Mg in Cu at 600 K / ML-r2SCAN / free energy of segregation to grain boundaries: -0.46 eV
Tl3Sn on amorphous HfO2 / ML-r2SCAN (remark: a learned potential made the glass; this method failed a lab check) / effective work function: 3.94 eV
Mn₃In₃CuAs₃Ir₃ (space group No. 119), (100) surface plane / ML-r2SCAN / work function: 4.44 eV
KNbO3/LaGa0.5In0.5O3 on LaScO3(001) / an ML model of a dielectric-dependent hybrid + SOC (remark: this method failed a lab check) / hole barrier from the first layer into the second: 0.28 eV
SrF2 (space group Pnma), neutral F vacancy, F-rich / ML-r2SCAN / defect formation energy: 6.92 eV
CaNi9Si2 (space group I-43m), (100) surface / ML-r2SCAN / work function: 4.06 eV
X2 oxyorthosilicate-structured Y₂SiO₅(−111) with an Al(111) overlayer / ML-r²SCAN+rVV10 with HSE06 band edges / electron barrier: 2.18 eV
Ba₅AuIn₄ (space group No. 123) / ML-r2SCAN / bulk modulus: 26.1 GPa
Cu(110)/NiGe(011) / ML-r²SCAN+rVV10 (remark: this method failed a lab check) / work of separation: 2.82 J/m²
Ga₁₂O₁₇ (space group No. 186), gallium–oxygen anti-site defect pair, charge: 0 / ML-r2SCAN / energy to exchange two nearby atoms: 7.40 eV
Sr₂Ni₃Cu (space group No. 166), (11-23) surface plane / ML-r2SCAN / work function: 2.71 eV
Pnma Sr3SiO(010) on Pnma Zn2Ge(100) / ML-r²SCAN+rVV10 with HSE06 band edges / valence offset (film less substrate): 0.41 eV
yttrium sesquioxide (Y₂O₃) (space group No. 164), oxygen-site vacancy / ML-DD-RSH-CAM (remark: further charges may be stable) / transition level above valence band (+1/0): 5.14 eV
AgGa₅Se₄S₄ (space group No. 111), (110) surface plane / ML-r2SCAN / surface energy: 0.46 J/m2
Hf₅BN₃ (space group No. 160) / ML-r2SCAN / estimated band gap: 0.00 eV
Hf₁₂Sc₅Ga₄Ir₅ (space group No. 123), neutral iridium-site vacancy, at the Ir-rich extreme / ML-r2SCAN / defect formation energy: 3.23 eV